Estimated by a model fitted to DFT

film of Im-3m Li (100) on F-43m GaN (110)
functional: ML-predicted r²SCAN+rVV10
remark: this method failed a lab check: work of separation
work of separation: 2 J/m²

film of Pm-3m TiRe (110) on P4/mbm Ta$_{3}$B$_{2}$ (100)
functional: ML-predicted r²SCAN+rVV10
work of separation: 5.4 J/m²

film of Fd-3m YPt$_{2}$ (111) on Pm-3m HoHg (111)
functional: ML-predicted r²SCAN+rVV10
work of separation: 3.7 J/m²

film of P6$_{3}$/mmc Zr$_{3}$Al$_{3}$C$_{5}$ (0001) on Fm-3m Al (110)
functional: ML-predicted r²SCAN+rVV10
work of separation: 1.9 J/m²

film of Pnma Cr$_{3}$C$_{2}$ (100) on Pa-3 CuS$_{2}$ (100)
functional: ML-predicted r²SCAN+rVV10
work of separation: 3.6 J/m²

Li (110)/Hf-ended SrHfO$_{3}$ (101) (orthorhombic perovskite structure) interface
functional: ML-predicted r²SCAN+rVV10
remark: this method failed a lab check: a work of adhesion's change between two substrates
work of separation: 1.3 J/m²

film of P6$_{3}$/mmc La (0001) on Pm-3m Ba$_{3}$SnO (100)
functional: ML-predicted r²SCAN+rVV10
work of separation: 1.4 J/m²

P6/mmm MgB2(10-11) on P6222 CrSi2(10-10)
functional: ML-predicted r²SCAN+rVV10
remark: this method failed a lab check: work of separation
work of separation: 3.2 J/m²

TiN (001)/C (110) (diamond structure) interface
functional: ML-predicted r²SCAN+rVV10
remark: this method failed its lab check
work of separation: 2.8 J/m²

film of I4$_{1}$/amd YVO$_{4}$ (110) on I4$_{1}$/a SrAu$_{2}$O$_{4}$ (100)
functional: ML-predicted r²SCAN+rVV10
work of separation: 2 J/m²

Mg (0001)/Mo$_{5}$Si$_{3}$ (101) (W5Si3 structure) interface
functional: ML-predicted r²SCAN+rVV10
remark: this method has passed no lab check, and failed one on pairs that react
work of separation: 2.4 J/m²

film of Im-3m Cr (100) on I-42d CuAlTe$_{2}$ (110)
functional: ML-predicted r²SCAN+rVV10
remark: this method failed a lab check: work of separation
work of separation: 1.6 J/m²

Fm-3m Au(110) on Fm-3m CoSi2(111)
functional: ML-predicted r²SCAN+rVV10
work of separation: 2.4 J/m²

film of Pm-3m LiTl (110) on Pm-3m FeNi$_{3}$ (111)
functional: ML-predicted r²SCAN+rVV10
work of separation: 2.3 J/m²

film of F-43m GaAs (100) on Cmc2$_{1}$ BaMgF$_{4}$ (010)
functional: ML-predicted r²SCAN+rVV10
work of separation: 0.4 J/m²

film of Fm-3m Rh (100) on I4/mcm Cr$_{5}$B$_{3}$ (001)
functional: ML-predicted r²SCAN+rVV10
work of separation: 6.5 J/m²

film of Im-3m Ta (100) on P6$_{3}$/mmc InGaO$_{3}$ (10-12)
functional: ML-predicted r²SCAN+rVV10
remark: this method failed a lab check: work of separation
work of separation: 3.5 J/m²

film of P6$_{3}$/mmc Cr$_{2}$AlC (0001) on P-1 Mg$_{2}$V$_{2}$O$_{7}$ (001)
functional: ML-predicted r²SCAN+rVV10
remark: this method failed a lab check: work of separation
work of separation: 1.9 J/m²

film of Pm-3m TiTc (110) on P6$_{3}$/mmc ZrNi$_{3}$ (10-10)
functional: ML-predicted r²SCAN+rVV10
work of separation: 4.6 J/m²

film of P6$_{3}$/mmc V$_{2}$AlC (0001) on I4/m Hf$_{5}$Te$_{4}$ (110)
functional: ML-predicted r²SCAN+rVV10
work of separation: 2.7 J/m²

Pm-3m FeNi3(110) on Pm-3m RuAl(110)
functional: ML-predicted r²SCAN+rVV10
work of separation: 4.3 J/m²

Pm-3m YMg(100) on P4/nmm SnO(001)
functional: ML-predicted r²SCAN+rVV10
remark: this method failed a lab check: work of separation
work of separation: 1 J/m²

P-3m1 Sb2Te(0001) on P21/c Pd7Se2(001)
functional: ML-predicted r²SCAN+rVV10
work of separation: 1.6 J/m²

film of P6$_{3}$/mmc Ta$_{2}$GaC (0001) on 4H SiC (0001)A
functional: ML-predicted r²SCAN+rVV10
remark: this method failed a lab check: work of separation
work of separation: 5.4 J/m²